Q: What does ML-r²SCAN give for Al2CrS4 [Fd-3m]?
A: The intraband plasma frequency is 1.5 eV.

Task: estimate the ML-r2SCAN with HSE06 band edges result for La on Sr's site in Sr5V3O12F [P63/m] (remark: further charges may be stable).
Answer: (+1/0) donor level above the valence band 4.6 eV

Task: estimate the ML-r²SCAN result for Ga$_{3}$Ni$_{2}$Sr [Cmcm, #63].
Answer: bulk modulus B$_{0}$ 93 GPa

Task: estimate the ML-r²SCAN result for the TiCu/4H-SiC(000$\bar{1}$) interface.
Answer: specific interfacial energy 1.1 J/m2

Q: What does ML-r²SCAN give for Ta$_{12}$Si$_{9}$Bi$_{2}$Rh$_{14}$W$_{3}$(11$\bar{2}$0) [P6$_{3}$mc, #186]?
A: The specific surface energy is 2.2 J/m2.

Q: What does ML-r2SCAN+rVV10 give for amorphous In38Sn37Si25 oxide (remark: a learned potential made the glass)?
A: The mass density (ρ) is 5.6 g/cm^3.

Task: estimate the ML-r²SCAN result for Cd$_{2}$TeSe(11$\bar{2}$0) [R3m, #160].
Answer: specific surface energy 0.3 J/m2

Q: What does ML-r2SCAN with HSE06's shift give for amorphous Al84Sr8Ni8 oxide (remark: a learned potential made the glass; this method failed a lab check)?
A: The predicted E$_{Tauc}$ is 4.9 eV.

Task: estimate the ML-HSE06 + SOC result for InAs$_{0.8125}$Sb$_{0.1875}$/Zn$_{0.0625}$Cd$_{0.9375}$Se, coherently strained to (001)-oriented InP (remark: this method failed a lab check).
Answer: band offset VBM(InAs$_{0.8125}$Sb$_{0.1875}$) − VBM(Zn$_{0.0625}$Cd$_{0.9375}$Se) 1.1 eV

Task: estimate the ML-r²SCAN result for TlSb$_{2}$AsO$_{12}$Se$_{2}$ [P$\bar{1}$, #2].
Answer: effective mass of electrons 0.9 m0

Q: What does ML-r2SCAN+rVV10 give for a-Se$_{21}$S$_{79}$ (remark: a learned potential made the glass)?
A: The ΔE$_{form}$ is 0.1 eV/atom.

Task: estimate the ML-PBEsol result for CuMgB$_{4}$ [Pbam, #55].
Answer: resistivity ρ at 300 K 13 μΩ cm